Surrogate-model predictions

Formula & Space group & System & Method & Remark & Result \\
\hline
4H-SiC & P63mc & P on Si's site next to a vacancy of Si & ML-predicted DFT-HSE06 & shallow levels aren't counted & double acceptor level (-/2-) above E$_{v}$ 2.32 eV \\
wurtzite GaN & - & $\mathrm{Hf_{Ga}}$–$\mathrm{W_{Ga}}$ pair & ML-estimated DFT-HSE06 & shallow levels aren't counted & transition level (4+/3+) above E$_{v}$ 0.71 eV \\
β-Ga2O3 & C2/m & Nb on Ga's site next to Si on Ga's site & ML-estimated DFT-HSE06 & shallow levels aren't counted & triple donor level (3+/2+) above E$_{v}$ 2.57 eV \\
monoclinic ZrO2 & P21/c & B on Zr's site next to Sn on Zr's site & estimated DFT-HSE06 & shallow levels aren't counted & transition level (-/3-) above E$_{v}$ 4.1 eV \\
N$_{2}$OSi$_{2}$ & Cmc2$_{1}$, No. 36 & $\mathrm{Cl_{O}}$–$\mathrm{Sn_{Si}}$ pair & surrogate DFT-HSE06 & shallow levels aren't counted & transition level (-/3-) above E$_{v}$ 5.99 eV \\
zinc-blende ZnSe & F-43m & As on Se's site next to Te on Se's site & ML-estimated DFT-HSE06 & shallow levels aren't counted & acceptor level (0/-) above E$_{v}$ 0.57 eV \\
bixbyite O$_{3}$Sc$_{2}$ & - & $\mathrm{Ca_{Sc}}$–$\mathrm{N_{O}}$ pair & ML-predicted DFT-HSE06 & shallow levels aren't counted & double acceptor level (-/2-) above E$_{v}$ 2.7 eV \\
rhombohedral AlLaO$_{3}$ & - & $\mathrm{F_{O}}$–$\mathrm{Zn_{La}}$ pair & surrogate DFT-HSE06 & shallow levels aren't counted & transition level (0/2-) above E$_{v}$ 4.92 eV \\
baddeleyite-type HfO$_{2}$ & - & $\mathrm{Nb_{Hf}}$–$\mathrm{Ti_{Hf}}$ pair & estimated DFT-HSE06 & shallow levels aren't counted & triple acceptor level (2-/3-) above E$_{v}$ 5.49 eV \\
wurtzite OZn & P6$_{3}$mc, No. 186 & $\mathrm{Nb_{Zn}}$–$\mathrm{V_{O}}$ pair & surrogate DFT-HSE06 & shallow levels aren't counted & transition level (5+/3+) above E$_{v}$ 0.45 eV \\
diamond cubic Si & - & $\mathrm{S_{Si}}$–$\mathrm{Co_{i}}$ pair & estimated DFT-HSE06 & shallow levels aren't counted & donor level (+/0) above E$_{v}$ 1.01 eV \\
InGaZnO4 & P2/m & Be on Ga's site next to Lu on Ga's site, an ordered alloy & estimated DFT-HSE06 & shallow levels aren't counted & acceptor level (0/-) above E$_{v}$ 0.89 eV \\
zinc-blende GaAs & F-43m & Cu on Ga's site next to interstitial F & estimated DFT-HSE06 & shallow levels aren't counted & acceptor level (0/-) above E$_{v}$ 0.3 eV \\
MgO & Fm$\bar{3}$m, No. 225 & $\mathrm{Al_{Mg}}$–$\mathrm{N_{i}}$ pair & ML-estimated DFT-HSE06 & shallow levels aren't counted & donor level (+/0) above E$_{v}$ 2.56 eV \\
rutile TiO2 & P42/mnm & Si on O's site next to interstitial Cu & ML-DFT-HSE06 & shallow levels aren't counted & transition level (8+/7+) above E$_{v}$ 0.97 eV \\
HfO$_{4}$Zr & Pc, No. 7 & $\mathrm{Ti_{Hf}}$–$\mathrm{W_{Hf}}$ pair, ordered alloy structure & surrogate DFT-HSE06 & shallow levels aren't counted & double donor level (2+/+) above E$_{v}$ 3.18 eV \\
w-AlN & - & $\mathrm{Be_{Al}}$–$\mathrm{N_{i}}$ pair & estimated DFT-HSE06 & shallow levels aren't counted & double donor level (2+/+) above E$_{v}$ 1 eV \\
zinc-blende AlAs & - & $\mathrm{N_{i}}$–$\mathrm{O_{i}}$ pair & estimated DFT-HSE06 & shallow levels aren't counted & acceptor level (0/-) above E$_{v}$ 0.97 eV \\
bixbyite In$_{2}$O$_{3}$ & - & $\mathrm{La_{In}}$–$\mathrm{F_{i}}$ pair & ML-estimated DFT-HSE06 & shallow levels aren't counted & donor level (+/0) above E$_{v}$ 0.53 eV \\
sphalerite-type CdTe & - & $\mathrm{C_{Cd}}$–$\mathrm{P_{Te}}$ pair & ML-predicted DFT-HSE06 & shallow levels aren't counted & transition level (+/-) above E$_{v}$ 1.19 eV \\
cubic diamond (C) & - & $\mathrm{Ni_{C}}$–$\mathrm{P_{C}}$ pair & ML-DFT-HSE06 & shallow levels aren't counted & donor level (+/0) above E$_{v}$ 1.27 eV \\
CaF$_{2}$ & Fm$\bar{3}$m, No. 225 & $\mathrm{Si_{Ca}}$–$\mathrm{Ni_{i}}$ pair & estimated DFT-HSE06 & shallow levels aren't counted & triple acceptor level (2-/3-) above E$_{v}$ 9 eV \\
ceria (CeO$_{2}$) & Fm$\bar{3}$m, No. 225 & $\mathrm{Sc_{Ce}}$–$\mathrm{V_{Ce}}$ pair & ML-predicted DFT-HSE06 & shallow levels aren't counted & transition level (3-/5-) above E$_{v}$ 1.85 eV \\
hexagonal BN & - & defect pair of a B vacancy and a vanadium interstitial & ML-predicted DFT-HSE06 & shallow levels aren't counted & acceptor level (0/-) above E$_{v}$ 3.26 eV \\